Q: What does ML-r²SCAN+rVV10 with HSE06 band edges give for an Er dopant on a Pb site in orthorhombic PbO in No. 57 (remark: further charges may be stable; 4f levels left out)?
A: The (+1/0) donor level above the valence band is 2.98 eV.

Q: What does ML-DFT-HSE06 give for interstitial H in LuYMgSnO6 in P21 (remark: further charges may be stable)?
A: The (+1/0) donor level above the valence band is 4.62 eV.

Q: What does ML-r²SCAN with HSE06 band edges give for N on O's site in BaZn2O3 in Immm (remark: further charges may be stable)?
A: The (+1/0) donor level above the valence band is 0.68 eV.

Task: estimate the ML-DFT-HSE06 result for a missing O atom (v_{O}) in CsYC2O6 in C2/c (remark: further charges may be stable).
Answer: (+1/0) donor level above the valence band 2.72 eV

Q: What does ML-DFT-HSE06 give for Sn substituting for In (Sn_{In}) in InCd2AgSe4 in I-42m (remark: further charges may be stable)?
A: The (+1/0) donor level above the valence band is 1.21 eV.

Q: What does ML-DFT-HSE06 give for Se substituting for As (Se_{As}) in clinosafflorite (cobalt diarsenide) (remark: further charges may be stable)?
A: The (+1/0) donor level above the valence band is 0.39 eV.

Task: estimate the ML-DFT-HSE06 result for Os substituting for Mg (Os_{Mg}) in Mg2SeS in P3m1 (remark: further charges may be stable).
Answer: (+1/0) donor level above the valence band 1.65 eV

Q: What does ML-DFT-HSE06 give for Ba substituting for Cs (Ba_{Cs}) in CsSbH2Cl8 in P-1 (remark: further charges may be stable)?
A: The (+1/0) donor level above the valence band is 2.55 eV.

Task: estimate the ML-DFT-HSE06 result for a missing S atom (v_{S}) in Cu2BaS2 in I4/mmm (remark: further charges may be stable).
Answer: (+1/0) donor level above the valence band 0.60 eV

Task: estimate the ML-r²SCAN with HSE06 band edges result for Mn on Y's site in YZn3N3 in P63/mmc (remark: further charges may be stable).
Answer: (+1/0) donor level above the valence band 0.64 eV

Q: What does ML-r²SCAN with HSE06 band edges give for Co substituting for Ga (Co_{Ga}) in AlGa7As8 in F-43m (remark: further charges may be stable)?
A: The (+1/0) donor level above the valence band is 0.01 eV.

Q: What does ML-r²SCAN with HSE06 band edges give for antisite As on the Mg sublattice (As_{Mg}) in MgCaK2As2 in P-4m2 (remark: further charges may be stable)?
A: The (+1/0) donor level above the valence band is 1.01 eV.